Surrogate-model predictions for possibly hypothetical materials (not simulated directly):

CuPS in P21/c, No. 14 | ML-r²SCAN | mean polar LO phonon energy 37 meV